# Estimates from a network trained on simulations for known or invented materials (not simulated directly)

| Crystal | Space group | Theory | Remark | Highest Γ-point phonon frequency [1/cm] |
|---|---|---|---|---|
| Gd2ScYO6 | P21/c | ML-HSE06 | without LO-TO splitting | 654 |
| Cu2O(SeO3) (copper oxyselenite) | C2/m | ML-r2SCAN | without LO-TO splitting | 816 |
| Ga2In2Sb3As | C2 | ML-r2SCANh | without LO-TO splitting | 235 |
| Na8Ni5O10 | Cm | ML-r2SCAN | without LO-TO splitting | 651 |
| SrTeO3 | P21/m | ML-HSE06 | without LO-TO splitting | 782 |
| Cs2GeTe3 | Cmc21 | ML-r2SCAN+rVV10 | without LO-TO splitting | 242 |
| Sr4V2O9 | P-3c1 | ML-r2SCAN | without LO-TO splitting | 751 |
| Ca3In2Li2P4 | P-3m1 | ML-r2SCAN | without LO-TO splitting | 368 |